Surrogate-model predictions

monoclinic O2Zr, fluorine–silver complex (F_i–Ag_Zr) by ML-predicted HSE06 -> binding energy (positive if they attract) (between neutral defects) 1.37 eV
antiferrodistortive O3SrTi, nitrogen–chlorine complex (N_O–Cl_O) by estimated HSE06 (remark: shallow levels aren't counted) -> transition level above valence band (+4/+3) 1.44 eV
4H-CSi in #186, silicon–chlorine complex (Si_C–Cl_Si) by estimated HSE06 -> binding energy (positive if they attract) (Cl_Si(+2) + Si_C(0) → Cl_Si–Si_C(+2)) 1.56 eV
monoclinic HfO2 in #14, chromium–indium complex (Cr_i–In_Hf) by surrogate HSE06 -> binding energy (positive if they attract) (between neutral defects) 3.74 eV
monoclinic HfO4Zr in #7, lanthanum–beryllium complex (La_Zr–Be_Zr), alloy with ordered site occupancy by surrogate HSE06 (remark: shallow levels aren't counted) -> transition level above valence band (0/-1) 0.98 eV
cubic diamond (C), fluorine–arsenic complex (F_i–As_C) by surrogate HSE06 -> binding energy (positive if they attract) (between neutral defects) 5.98 eV
sapphire (Al2O3), phosphorus–fluorine complex (P_O–F_O) by ML-predicted HSE06 -> binding energy (positive if they attract) (F_O(+1) + P_O(+1) → F_O–P_O(+2)) -0.01 eV
GaP, diffusion of phosphorus-site iodine via phosphorus vacancies, q=+3 by surrogate r2SCAN -> migration barrier 2.84 eV
bixbyite In2O3 in Ia-3, Re on In's site next to W on In's site by ML-HSE06 -> binding energy (positive if they attract) (Re_In(+1) + W_In(+3) + e⁻ → Re_In–W_In(+3)) -0.12 eV
AlN, vacancy–arsenic complex (Vac_N–As_N) by surrogate HSE06 -> binding energy (positive if they attract) (Fermi level at the valence band's top) -1.37 eV
beta-N4Si3 in #176, oxygen–sodium complex (O_i–Na_Si) by ML-estimated HSE06 (remark: shallow levels aren't counted) -> transition level above valence band (-2/-3) 2.72 eV
orthorhombic Si2Ti in #70, diffusion of silicon-site zinc via silicon vacancies, C54 by ML-predicted r2SCAN -> migration barrier 1.09 eV
α-quartz O2Si in #154, calcium–beryllium complex (Ca_Si–Be_Si) by ML-predicted HSE06 (remark: shallow levels aren't counted) -> transition level above valence band (0/-1) 2.67 eV
MgO in Fm-3m, Au migration by the interstitial mechanism, rock-salt, charge +3 by ML-HSE06 -> migration barrier 1.71 eV
tetragonal GeO2 in #136, diffusion of germanium-site iron via germanium vacancies, rutile, q=0 by surrogate HSE06 -> migration barrier 3 eV
tetragonal O4SiZr in #141, copper–carbon complex (Cu_i–C_O) by ML-predicted HSE06 (remark: shallow levels aren't counted) -> transition level above valence band (+3/+1) 2.38 eV
zinc-blende SiGe in F-43m, B on Si's site next to P on Ge's site, an ordered alloy by surrogate HSE06 -> binding energy (positive if they attract) (between neutral defects) 1.4 eV
AsGa, diffusion of arsenic-site chlorine via arsenic vacancies, q=-1 by surrogate r2SCAN -> migration barrier 2.8 eV
zinc blende SZn in #216, calcium–carbon complex (Ca_Zn–C_S) by ML-estimated HSE06 -> binding energy (positive if they attract) (Fermi level at mid-gap) 0.48 eV
OZn, potassium–iron complex (K_i–Fe_i) by estimated HSE06 -> binding energy (positive if they attract) (between neutral defects) 0.08 eV
rhombohedral LaAlO3 in R-3c, Zr on La's site next to interstitial Cu by ML-estimated HSE06 (remark: shallow levels aren't counted) -> transition level above valence band (+4/+3) 0.49 eV
zinc-blende GaSb in F-43m, F on Sb's site next to P on Ga's site by surrogate HSE06 -> binding energy (positive if they attract) (F_Sb(-1) + P_Ga(0) → F_Sb–P_Ga(-1)) 1.42 eV
monoclinic Ga2O3, cobalt–molybdenum complex (Co_i–Mo_Ga) by estimated HSE06 -> binding energy (positive if they attract) (between neutral defects) 0.12 eV
hexagonal La2O3 in P-3m1, vacancy of O next to interstitial Fe by surrogate HSE06 (remark: shallow levels aren't counted) -> transition level below conduction band (+4/+3) 3.08 eV
cubic O3Y2 in #206, interstitial manganese (Mn_i) diffusion, bixbyite, q=+1 by ML-r2SCAN -> migration barrier 0.79 eV
rhombohedral FOY in #166, interstitial chromium (Cr_i) diffusion, rhombohedral, q=+1 by ML-estimated HSE06 -> migration barrier 1.86 eV
rutile (O2Ti), lithium–iron complex (Li_i–Fe_i) by ML-estimated HSE06 (remark: shallow levels aren't counted) -> transition level above valence band (+3/+2) 1.95 eV
tetragonal O2Sn in #136, interstitial antimony (Sb_i) diffusion, rutile, q=+1 by surrogate r2SCAN -> migration barrier 0.75 eV
InGaZnO4 in P2/m, P on O's site next to interstitial Li, an ordered alloy by ML-predicted HSE06 (remark: shallow levels aren't counted) -> transition level above valence band (+6/+4) 0.77 eV
cubic Al5O12Y3 in #230, interstitial carbon (C_i) diffusion, garnet, q=+4 by ML-predicted r2SCAN -> migration barrier 1.4 eV
cubic AsB, nitrogen–fluorine complex (N_As–F_As) by ML-predicted HSE06 (remark: shallow levels aren't counted) -> transition level above valence band (-1/-2) 1.55 eV
GaN, interstitial chromium (Cr_i) diffusion, q=+2 by ML-HSE06 -> migration barrier 1.51 eV